{"compound": "TlInC2S6", "space_group": "C2/c, no. 15", "method": "ML-DFT-r2SCAN", "CBM effective mass [m0]": 1.19}
{"compound": "ThAg2Na2S4", "space_group": "C2/m, no. 12", "method": "ML-r²SCAN+rVV10", "CBM effective mass [m0]": 0.68}
{"compound": "GdCuB3SbMoO7", "space_group": "P-3, no. 147", "method": "ML-DFT-r2SCAN", "CBM effective mass [m0]": 1.16}
{"compound": "W2AlMgO8", "space_group": "P-1, no. 2", "method": "ML-r²SCAN+U", "CBM effective mass [m0]": 5.2}
{"compound": "Mg4Be7ZnSe12", "space_group": "P-1", "method": "ML-r²SCAN+rVV10", "CBM effective mass [m0]": 0.42}
{"compound": "Ir5In3S12", "space_group": "Cc, no. 9", "method": "ML-r²SCAN+rVV10", "CBM effective mass [m0]": 1.04}
{"compound": "Ca5GeO6", "space_group": "C2/m, no. 12", "method": "ML-r²SCAN+U", "CBM effective mass [m0]": 0.75}
{"compound": "Ga4Y2Ba6O15", "space_group": "P2/c, no. 13", "method": "ML-HSE06 with spin-orbit coupling where it matters, over all directions", "CBM effective mass [m0]": 0.45}
{"compound": "ordered CaSe0.75S0.25", "space_group": "R3m, no. 160", "method": "ML-r²SCAN+rVV10", "CBM effective mass [m0]": 0.60}
{"compound": "IrSc2Na3O6", "space_group": "C2/m, no. 12", "method": "ML-DFT-r2SCAN", "CBM effective mass [m0]": 3.2}
{"compound": "C11H15Br3O4S", "space_group": "P-1", "method": "ML-r²SCAN+rVV10", "CBM effective mass [m0]": 6.2}
{"compound": "SnIrZrLi", "space_group": "F-43m, no. 216", "method": "ML-DFT-r2SCAN", "CBM effective mass [m0]": 1.50}
{"compound": "AlHP2O7·7H2O", "space_group": "P-1, no. 2", "method": "ML-r²SCAN+U+rVV10", "CBM effective mass [m0]": 0.52}
{"compound": "Ag3Na9Cs4O8", "space_group": "I4/mmm, no. 139", "method": "ML-DFT-r2SCAN", "CBM effective mass [m0]": 0.90}
{"compound": "C11H17MgO5", "space_group": "P2_1, no. 4", "method": "ML-r²SCAN+rVV10", "CBM effective mass [m0]": 8.7}
{"compound": "Cs2SnSb2S6", "space_group": "P-3m1", "method": "ML-r²SCAN+rVV10", "CBM effective mass [m0]": 0.37}
{"compound": "Al2HgSiSb4", "space_group": "I-42m, no. 121", "system": "carriers: both", "method": "ML-HSE06 with spin-orbit coupling where it matters", "CBM effective mass [m0]": 0.221}
{"compound": "GaTi2SbO8", "space_group": "Immm", "method": "ML-DFT-r2SCAN", "CBM effective mass [m0]": 1.15}
{"compound": "Sn4Ti3RbBrCl20", "space_group": "P2_1/m, no. 11", "method": "ML-r²SCAN+rVV10", "CBM effective mass [m0]": 12.7}
{"compound": "UTlAgTe3", "space_group": "Cmcm, no. 63", "method": "ML-r²SCAN+rVV10", "CBM effective mass [m0]": 2.9}
{"compound": "NaHg2H13S3N14", "space_group": "Pmma", "method": "ML-r²SCAN+rVV10", "CBM effective mass [m0]": 0.91}
{"compound": "SnAg4NiCr7O16", "space_group": "Pc, no. 7", "method": "ML-r²SCAN+U", "CBM effective mass [m0]": 1.67}
{"compound": "C10H18O3", "space_group": "P-1, no. 2", "method": "ML-r²SCAN+rVV10", "CBM effective mass [m0]": 5.7}
{"compound": "Bi3Ag2KS6", "space_group": "C2/m, no. 12", "method": "ML-DFT-r2SCAN", "CBM effective mass [m0]": 0.30}